Machine-learned estimates follow: all values approximate what the named method would give, and none is a calculation or measurement. Some random noise has been added.

If surrogate r2SCAN is used for an interstitial Pt atom at the interface between PdSn3 (relaxed from COD 1536193) and Si(001) (remark: an idealized interface), the resulting segregation energy (negative when the best interface site is more stable than a site inside the semiconductor) is -3.4 eV.
When the S_Si substitutional defect at the junction of CuS2 and Si(110) (remark: an idealized interface) is treated with surrogate r2SCAN, the segregation energy per dopant atom is -1.1 eV.
In the case of a single P atom replacing Ge sitting between the Pb film and the Ge(001) surface (remark: an idealized interface), the best-site segregation energy from surrogate r2SCAN is -2.0 eV.
Using surrogate r2SCAN, we find that the interfacial segregation energy for a single C atom replacing Si at the boundary between Si(111) and a film of LaRh3 (relaxed from COD 1539391) (remark: an idealized interface) is about -1.2 eV.
[surrogate r2SCAN] The interfacial dopant segregation energy for S occupying one Si site in the interfacial region of ScZn12/Si(111) (remark: an idealized interface) is about -1.12 eV.
Turning to the amorphous Dy2O3/SiGe(001) heterointerface hosting interstitial Ni (remark: an idealized interface; a learned potential made the glass), the surrogate r2SCAN segregation energy (dopant energy at the best interface site minus that inside the semiconductor) amounts to -0.21 eV.
What does surrogate r2SCAN give for the segregation energy (energy change on moving the dopant from inside the semiconductor to its most stable interface site) of an extra Co atom between lattice sites at the interface that Si(001) forms with BaSi6 (relaxed from COD 8103027) (remark: an idealized interface)? -0.6 eV.
Our surrogate r2SCAN estimate of the segregation energy per atom (most stable interface position minus a position inside the semiconductor) for an interface between VN and Si(110) containing Te on a host lattice site (remark: an idealized interface) is -1.82 eV.
The surrogate r2SCAN data give the segregation energy (best interface site versus semiconductor bulk, negative values favour pile-up) for Ga substituting for Ge located at the Ge(001)/VRh3 (relaxed from COD 1523066) boundary (remark: an idealized interface) as -0.96 eV.
The entry for interstitial B at an interface site in the In/Si(110) stack (remark: an idealized interface) records the surrogate r2SCAN interfacial dopant segregation energy as -2.7 eV.
Estimated dopant segregation energy for interstitial Zr at the Ca5Ge3/Si(110) interface (remark: an idealized interface) (surrogate r2SCAN): about -1.2 eV.
With the surrogate r2SCAN functional, the best-site segregation energy (interface minus semiconductor interior) for the amorphous Ta0.8Zr0.2O2.4/SiGe3(001) interface with the Zn interstitial (remark: an idealized interface; a learned potential made the glass) works out to -2.22 eV.
Q: What is the surrogate r2SCAN dopant segregation energy (positive if the dopant prefers the semiconductor interior to every interface site) for Re on Ge(110) with interstitial Li at the interface (remark: an idealized interface)? A: -0.95 eV.
The entry for a single Sb atom replacing Si at the junction of Ba and Si(001) (remark: an idealized interface) records the surrogate r2SCAN dopant segregation energy (positive if the dopant prefers the semiconductor interior to every interface site) as -1.3 eV.
With surrogate r2SCAN, the segregation energy (final minus initial energy as the dopant leaves the semiconductor interior for the best interface site) for one F atom in an interstitial position placed at the Mo2C (ζ-Fe2N type)-on-SiGe(001) interface (remark: an idealized interface) is -1.1 eV.
Evaluating the interfacial segregation energy (energy at the preferred interface site, taking the semiconductor interior as zero) for a single B interstitial at the interface between Mo3Si (A15) and Si(110) (remark: an idealized interface) with surrogate r2SCAN gives -3.8 eV.
